crystal; symmetry; theory; remark; estimated band gap [eV]
monoclinic Al6ZnGeP8; Cm, monoclinic; ML-HSE06; -; 1.7
tetragonal Zn8Cd7WC16P32; I-4, tetragonal; ML-HSE06; -; 0.8
hexagonal In2CaP2; P63/mmc, hexagonal; ML-HSE06; -; 1.1
RbNbO3; P63/mmc; ML-DD-RSH-CAM with spin-orbit coupling; -; 4.6
Ag2CuP4O12; C2/c; ML-HSE06; -; 3.3
orthorhombic ZnLaCsS3; Cmcm, orthorhombic; ML-HSEsol; -; 3.6
RbPbCl3; Pnma; ML-DD-r²SCANH with spin-orbit coupling; -; 4.3
rhombohedral Ga7In7Zn9Lu2O33; R3m, rhombohedral; ML-HSE06; -; 3.1
rhombohedral AuPtSc2SiSb; R3m, rhombohedral; ML-HSE06; -; 0.7
triclinic Pt6CBr12; P-1, triclinic; ML-HSE06; -; 1.8
trigonal Pr2O2S; P-3m1, trigonal; ML-evGW0; 4f levels left out; 4.8
Li2TaSbO6; R3; ML-HSE06; -; 5.1
orthorhombic HfCdCsF7; Cmcm, orthorhombic; ML-HSE06; -; 7.4
EuCd2P2; C2; ML-HSE06; -; 0.8
SrTi5NbGa2SeO9; I-4m2; ML-HSE06; -; 0.0
hexagonal Sn3AgLaSe4S2; P63/mmc, hexagonal; ML-HSE06; -; 0.1
orthorhombic BeRb2Se2; Ibam, orthorhombic; ML-HSE06; -; 3.6
orthorhombic PbBa2F2; Immm, orthorhombic; ML-HSE06 with spin-orbit coupling; -; 0.0
tetragonal Cd7BaRb24I40; I-4m2, tetragonal; ML-HSEsol; -; 3.6
Mn3Al2Si4; I4/mmm; ML-HSE06; -; 0.0
tetragonal SnGa2SrP4; I-4, tetragonal; ML-HSE06; -; 1.2
monoclinic Cu3Se2O6Cl2; C2/m, monoclinic; ML-HSE06; -; 3.1
monoclinic ScMnY2S6; P21/c, monoclinic; ML-HSE06; -; 1.2
Cs2MgZn3Ag2HgF17; R-3m; ML-HSE06; -; 0.2